Q: What does ML-r2SCAN+U give for Ta and Zn on each other's sites in Zn$_3$Ta$_2$O$_7$ (#36) (charge: 0)?
A: The energy to exchange two nearby atoms is 0.92 eV.

Q: What does ML-r2SCAN give for Al and Cu on each other's sites in Cu2Al3 (P-3m1) (charge: 0)?
A: The energy to exchange two nearby atoms is 1.32 eV.

Q: What does ML-r2SCAN give for C and H on each other's sites in H$_{13}$C$_{12}$N$_{13}$ (#97) (charge: 0)?
A: The energy to exchange two nearby atoms is 0.47 eV.

Q: What does ML-r2SCAN give for Sr and Bi on each other's sites in SrBiO$_3$ (#12) (charge: 0)?
A: The energy to exchange two nearby atoms is 0.84 eV.

Q: What does ML-r2SCAN give for Ge and W on each other's sites in W3Ge (P42/n) (charge: 0)?
A: The energy to exchange two nearby atoms is 2.56 eV.

Q: What does ML-r2SCAN give for Co and Mg on each other's sites in MgCo$_3$ (#194) (charge: 0)?
A: The energy to exchange two nearby atoms is 0.80 eV.

Q: What does ML-r2SCAN give for Li and As on each other's sites in Li$_3$Be$_2$ZnAs$_3$ (#156) (charge: 0)?
A: The energy to exchange two nearby atoms is 3.13 eV.

Task: estimate the ML-r2SCAN result for Ag and Cu on each other's sites in La$_2$Cu$_2$Ag (#15) (charge: 0).
Answer: energy to exchange two nearby atoms 0.13 eV

Q: What does ML-r2SCAN give for Ru and Mo on each other's sites in Mo$_6$Ru$_6$Fe (#227) (charge: 0)?
A: The energy to exchange two nearby atoms is 0.04 eV.

Task: estimate the ML-r2SCAN result for C and N on each other's sites in C$_5$H$_4$ClNO (#146) (charge: 0).
Answer: energy to exchange two nearby atoms 1.30 eV

Q: What does ML-r2SCAN give for Ta and Sb on each other's sites in TaPdSb (#216) (charge: 0)?
A: The energy to exchange two nearby atoms is 2.22 eV.

Q: What does ML-r2SCAN give for Ge and C on each other's sites in Ce14Sn2GeC7O48 (P3121) (charge: 0)?
A: The energy to exchange two nearby atoms is 0.87 eV.

Q: What does ML-r2SCAN+rVV10 give for Co and S on each other's sites in cobalt(III) sulfide (#148) (charge: 0)?
A: The energy to exchange two nearby atoms is 5.50 eV.

Task: estimate the ML-r2SCAN result for Ta and Ge on each other's sites in Ta$_2$Ge (#140) (charge: 0).
Answer: energy to exchange two nearby atoms 3.35 eV

Q: What does ML-r2SCAN give for Co and Mn on each other's sites in MnCoSi (#62) (charge: 0)?
A: The energy to exchange two nearby atoms is 1.53 eV.

Task: estimate the ML-r2SCAN result for Ni and La on each other's sites in CaLaNi$_4$Si$_2$ (#187) (charge: 0).
Answer: energy to exchange two nearby atoms 4.80 eV

Task: estimate the ML-r2SCAN result for Sn and V on each other's sites in VSn3 (Pm-3m) (charge: 0).
Answer: energy to exchange two nearby atoms 1.68 eV

Q: What does ML-r2SCAN give for Na and Ti on each other's sites in Na$_2$TiSe$_3$ (#12) (charge: 0)?
A: The energy to exchange two nearby atoms is 1.10 eV.

Task: estimate the ML-r2SCAN result for Pd and Rh on each other's sites in PdRhF6 (P-1) (charge: 0).
Answer: energy to exchange two nearby atoms 0.84 eV

Q: What does ML-r2SCAN give for Ag and Sn on each other's sites in SrLa$_2$AgSn$_8$Pt$_3$Rh$_6$ (#187) (charge: 0)?
A: The energy to exchange two nearby atoms is 0.39 eV.

Q: What does ML-r2SCAN+rVV10 give for Cd and Be on each other's sites in BeHg$_2$Cd$_2$Se$_5$ (#119) (charge: 0)?
A: The energy to exchange two nearby atoms is -0.09 eV.

Q: What does ML-r2SCAN give for Mg and Sb on each other's sites in Mg$_3$Sb$_6$O$_{11}$ (#164) (charge: 0)?
A: The energy to exchange two nearby atoms is 2.02 eV.

Q: What does ML-r2SCAN+U give for V and Rb on each other's sites in Rb$_2$CuVO$_4$ (#11) (charge: 0)?
A: The energy to exchange two nearby atoms is 5.47 eV.

Task: estimate the ML-r2SCAN result for Zr and N on each other's sites in Zr$_6$IrN$_4$ (#63) (charge: 0).
Answer: energy to exchange two nearby atoms 8.09 eV

Q: What does ML-r2SCAN give for Ti and Mo on each other's sites in Ti$_3$MoN$_4$ (#221) (charge: 0)?
A: The energy to exchange two nearby atoms is -0.34 eV.

Q: What does ML-r2SCAN give for O and Ba on each other's sites in RbBaNbO$_4$ (#19) (charge: 0)?
A: The energy to exchange two nearby atoms is 6.65 eV.

Q: What does ML-r2SCAN give for Ti and La on each other's sites in LaTi$_2$N$_3$ (#139) (charge: 0)?
A: The energy to exchange two nearby atoms is 3.97 eV.

Q: What does ML-r2SCAN+rVV10 give for As and Sb on each other's sites in Ga$_2$SbAs (#122) (charge: 0)?
A: The energy to exchange two nearby atoms is 0.03 eV.

Q: What does ML-r2SCAN give for Ga and Sb on each other's sites in tetragonal double perovskite Sr$_2$GaSbO$_6$ (charge: 0)?
A: The energy to exchange two nearby atoms is 0.98 eV.

Task: estimate the ML-r2SCAN result for C and Re on each other's sites in WRe3C2 (P63/mmc) (charge: 0).
Answer: energy to exchange two nearby atoms 8.30 eV

Task: estimate the ML-r2SCAN+rVV10 result for Ba and Se on each other's sites in barium selenide (#160) (charge: 0).
Answer: energy to exchange two nearby atoms 9.10 eV

Task: estimate the ML-r2SCAN result for Au and Sb on each other's sites in YAuSb$_2$ (#129) (charge: 0).
Answer: energy to exchange two nearby atoms 1.78 eV